compound	symmetry	method	remark	result
In0.1875Al0.625Ga0.1875As/Al0.3125In0.6875As, (110) orientation, at the in-plane lattice constant of GaAs	-	ML-HSE06+SOC	this method failed a lab check	electron barrier from the first layer into the second -0.40 eV
Ta2CaLiO4F	P-6c2	ML-DFT-r2SCAN	-	bulk modulus 146 GPa
LiTiV2O6	P1	ML-DFT-HSE06	-	electronic permittivity 5.54
Y2LuBiS6	P43212	ML-r2SCANh	-	predicted band gap 2.90 eV